Neither calculated nor measured, every value below is a machine-learned model's estimate of what the named method would find. Some random noise has been added.

If you need the Eb (neutral defects, energy released on pairing) for the H_i-H_O associate in tetragonal GeO2, surrogate hybrid DFT (HSE06) gives 1.0 eV.
With exchange and correlation described by surrogate hybrid DFT (HSE06), the association energy (positive means attraction) for neutral pair from neutral constituents for a barium–iron defect pair (Ba_Sn–Fe_Sn) in cassiterite (tin dioxide) is 1.4 eV.
Turning to Auᵢ–Zrᵢ in monoclinic hafnia (P2₁/c, monoclinic), the surrogate hybrid DFT (HSE06) E_bind (energy cost of separating the pair) for neutral pair from neutral constituents amounts to 3.01 eV.
The E_bind (neutral defects, isolated defects minus complex) for a complex of C incorporated on the As sublattice and Co at an interstitial site (C_As–Co_i) in CuAu-type As2GaIn (an ordered alloy), according to surrogate hybrid DFT (HSE06), is about 0.9 eV.
Checked the surrogate hybrid DFT (HSE06) binding energy for neutral defects (> 0 is attractive) for a vacancy–vacancy defect pair (Va_Al–Va_Al) in AlAs and got about 1.9 eV.
The table lists the surrogate hybrid DFT (HSE06) association energy (neutral pair from neutral constituents, energy released on pairing) for S_O-Sr_In in monoclinic InGaZnO4 (P2/m, no. 10, compositionally ordered alloy) as 0.3 eV.
Within the surrogate hybrid DFT (HSE06) approximation, the binding energy of the complex (positive if bound) for neutral defects for the S–As complex (S(i)–As(Ca)) in cubic calcium fluoride takes the value 5.7 eV.
Surrogate hybrid DFT (HSE06) association energy for neutral pair from neutral constituents (positive if bound) for F on Te's site next to interstitial O in ZnTe (F-43m): 2.8 eV.
The surrogate hybrid DFT (HSE06) result for the binding energy (positive if they attract) (between neutral defects) of the gold-oxygen pair (Au_Si–Oᵢ) in quartz (silica) (P3₂21, trigonal) is 2.1 eV.
Surrogate hybrid DFT (HSE06) predicts the binding energy (positive if they attract) (between neutral defects) for the Ba-Ti pair (Ba_Hf–Tiᵢ) in monoclinic HfO₂ to be 6.2 eV.
The predicted binding energy (positive if they attract) (between neutral defects) for a complex of Ti in an interstitial position and a substitutional Na impurity at the Si site in beta-silicon nitride, using surrogate hybrid DFT (HSE06), is 10.0 eV.
This section concerns the Au–Ca complex (Au_{Ga}–Ca_{In}) in CuAu-I ordered In0.5Ga0.5As (ordered alloy structure), whose pair binding energy (positive if bound) for neutral defects in surrogate hybrid DFT (HSE06) is 0.7 eV.
With the surrogate hybrid DFT (HSE06) functional, the E_bind (neutral pair from neutral constituents, positive means attraction) for carbon-site chlorine adjacent to ruthenium in an interstitial position (Cl(C)–Ruᵢ) in 3C-carborundum (#216) works out to 2.04 eV.
Applied to the Ba_Zn–Pd_i pair in wurtzite zinc oxide (P63mc), surrogate hybrid DFT (HSE06) gives the binding energy (isolated defects minus complex) for neutral defects as about 0.9 eV.
For the Pt-Au pair (Pt_Ga–Au_Ga) in beta-Ga₂O₃ (C2/m), we find the surrogate hybrid DFT (HSE06) pair binding energy for neutral pair from neutral constituents (isolated defects minus complex) to be 0.12 eV.
Note that the surrogate hybrid DFT (HSE06) binding energy for neutral defects (energy released on pairing) for the (Co(i)–S(i)) defect complex in tetragonal zirconium orthosilicate (No. 141) is 3.9 eV.
